# Neural-network predictions (not calculations)

crystal, space group, functional, predicted band gap [eV]
Ni2Al3LaLi2Br18, "C2/c, no. 15", ML-HSE06 hybrid DFT, 3.62
Ga13O20, "C2/m, no. 12", ML-HSE06 hybrid DFT, 0.72
NaCaF3, Pnma, ML-HSE06 hybrid DFT, 8.97
MgGeF6·6H2O, "P21/c, no. 14", ML-HSE06 hybrid DFT, 7.31
BeSe, "I4/mmm, no. 139", ML-HSE06 hybrid DFT, 2.84
CsNS2O4F2, P21/c, ML-HSE06 hybrid DFT, 7.69
TiRb2OS2, "Cmcm, no. 63", ML-HSE06 hybrid DFT, 2.95
RbC4O2N2H3S, C2/m, ML-HSE06 hybrid DFT, 3.80
Ag5GeHF12, "P-1, no. 2", ML-HSE06 hybrid DFT, 1.46
Cu3Se4, "P-3m1, no. 164", ML-HSE06 hybrid DFT, 0.00
SrK2Ga9, I-4m2, ML-HSE06 hybrid DFT, 0.06
Gd2BiMnO6, P21/m, ML-HSE06 hybrid DFT, 2.13
Zr5Cu14Te11Se6, C2/m, ML-HSE06 hybrid DFT, 0.86
CrMnF7, "P-3c1, no. 165", ML-HSE06 hybrid DFT, 2.79
Al7Ga24PN32, "P1, no. 1", ML-evGW0, 2.83
CdSr3O4, "Pm-3m, no. 221", ML-HSE06 hybrid DFT, 1.76